# Values estimated by a neural network for possibly hypothetical materials

[ML-HSE06] CaBiON [R3c]: predicted electronic band gap E_g with SOC included = 1.9 eV